These calculated values have been blurred a little, so none is exact

[approximate r2SCAN] ZnSe, S atom at an interstitial site in charge state 0, zinc-blende: long-range migration barrier (in all three dimensions) = 0.16 eV
[approximate r2SCAN] YOF (R-3m), diffusing Ta interstitials with charge +2, rhombohedral, unpaired electrons: 1 (remark: In r2SCAN the search met a form with two or more host atoms on other elements' sites, 2.2 eV under the path's top): kinetic barrier to long-range diffusion (within the (0 0 1) plane) = 3.94 eV